Surrogate-model predictions

According to ML-r²SCAN+rVV10, cubic BP(110) with a fcc Co(111) overlayer (remark: this method failed a lab check: work of separation) has a W_sep of 3 J/m^2.

According to ML-r²SCAN+rVV10, tetragonal Ba3In2O6(001) with a rhombohedral Ni3Se2(10-11) overlayer (remark: this method failed a lab check: work of separation) has a W_sep of 1.1 J/m^2.

At the ML-r²SCAN+rVV10 level, L12 HfIr3(100) with an orthorhombic Hf3AlN(001) overlayer shows a W_sep of 6 J/m^2.

According to ML-r²SCAN+rVV10, Pmmn TaNi3(001) on Pm-3m NdHg(110) has a W_sep of 3 J/m^2.

At the ML-r²SCAN+rVV10 level, monoclinic HfTe3(001) with a hexagonal Co(10-10) overlayer shows a W_sep of 1.3 J/m^2.

At the ML-r²SCAN+rVV10 level, C15 PrMg2(110) with a tetragonal TiAl3(112) overlayer shows a W_sep of 2.2 J/m^2.

At the ML-r²SCAN+rVV10 level, hexagonal WN(10-12) with a cubic LaPd3(110) overlayer shows a W_sep of 3.8 J/m^2.

At the ML-r²SCAN+rVV10 level, I-43d Th3Sb4(110) on Pm-3m Rb3AuO(110) shows a W_sep of 1.1 J/m^2.

At the ML-r²SCAN+rVV10 level, trigonal Ag2BaS2(0001) with a WC-type ZrTe(10-10) overlayer (remark: this method failed a lab check: work of separation) shows a W_sep of 0.6 J/m^2.

According to ML-r²SCAN+rVV10, trigonal Ge2As2Te5(0001) with a D03 Fe3Al(100) overlayer (remark: this method failed a lab check: work of separation) has a W_sep of 1.7 J/m^2.

At the ML-r²SCAN+rVV10 level, orthorhombic BaPdS2(010) with a rhombohedral Sr2NBr(0001) overlayer shows a W_sep of 0.3 J/m^2.

According to ML-r²SCAN+rVV10, fcc Ag(111) with a bcc Na(110) overlayer has a W_sep of 1.2 J/m^2.

According to ML-r²SCAN+rVV10, hexagonal Co(0001) with a cubic CoSi(111) overlayer has a W_sep of 3.7 J/m^2.

According to ML-r²SCAN+rVV10, cubic MnS(100) with a hexagonal CaP(10-10) overlayer has a W_sep of 1.1 J/m^2.

According to ML-r²SCAN+rVV10, cubic TmAu(100) with a rhombohedral PdCoO2(0001) overlayer has a W_sep of 5.6 J/m^2.

At the ML-r²SCAN+rVV10 level, rhombohedral RhF3(10-14) with a L12 CuAu3(111) overlayer (remark: this method failed a lab check: work of separation) shows a W_sep of 1.6 J/m^2.